Properties predicted by machine learning

When C3H9Cl2PPt (11-1) in P21/c is calculated with ML-r2SCAN+rVV10, the IP is 5.68 eV.

We ran ML-DFT (r2SCAN) on K2AgAlSbAs (10-1) in C2/m and found that its IP is 3.15 eV.

When TaCdInTe3 (001) in C222 is calculated with ML-DFT (r2SCAN), the IP is 4.48 eV.

When BiSnS2Br (131) in C2/m is calculated with ML-r2SCAN+rVV10, the IP is 5.27 eV.

We ran ML-r2SCAN+rVV10 on Th3P4-type Th3Sb4 (411) and found that its IP is 4.32 eV.

We ran ML-r2SCAN+rVV10 on AuGaSe2 (110) in Ibam and found that its IP is 5.70 eV.

We ran ML-DFT (r2SCAN) on Sr4ZrO6 (001) in Pnma and found that its IP is 4.25 eV.

When TlGaO2 (100) in Ima2 is calculated with ML-DFT (r2SCAN), the IP is 5.68 eV.

When Y4ThTi2O12 (11-2) in C2/m is calculated with ML-DFT (r2SCAN), the IP is 6.16 eV.

We ran ML-r2SCAN+rVV10 on the (0001) surface of LiAlS2 in R-3m and found that its IP is 4.08 eV.

When the (010) face of SrYO2(O2) in Cm is calculated with ML-DFT (r2SCAN), the IP is 4.55 eV.

We ran ML-r2SCAN+rVV10 on Pb2Sc2Se5 (10-10) in P-3m1 and found that its IP is 5.25 eV.

When Rb3YTe3 (11-1) in C2/m is calculated with ML-DFT (r2SCAN), the IP is 4.03 eV.

We ran ML-r2SCAN+U on the (010) surface of Sn3Mo2O9 in P-1 and found that its IP is 5.52 eV.

When the (01-18) surface of RaSrNCl in R-3m is calculated with ML-r2SCAN+rVV10, the IP is 2.49 eV.

When the (100) surface of Ga2Al4O9 in C2/m is calculated with ML-DFT (r2SCAN), the IP is 7.16 eV.

When Ag2SiSeS2 (100) in Imm2 is calculated with ML-r2SCAN+rVV10, the IP is 5.73 eV.

We ran ML-r2SCAN+rVV10 on the (112) surface of BaIn3Ga4Au3S10 in P-1 and found that its IP is 5.65 eV.

When SrO (0001) in P63/mmc is calculated with ML-DFT (r2SCAN), the IP is 3.89 eV.

When ScSnSbS5 (20-1) in C2/m is calculated with ML-r2SCAN+rVV10, the IP is 5.84 eV.

When MgAl2GeN4 (102) in I-42m is calculated with ML-DFT (r2SCAN), the IP is 5.18 eV.

We ran ML-r2SCAN+rVV10 on Li3CuS2 (121) in Ibam and found that its IP is 4.20 eV.

We ran ML-DFT (r2SCAN) on Sr3Y2Hf2Si2O14 (100) in Fd-3m and found that its IP is 4.87 eV.

When BiAlCl6 (010) in Cm is calculated with ML-r2SCAN+rVV10, the IP is 8.04 eV.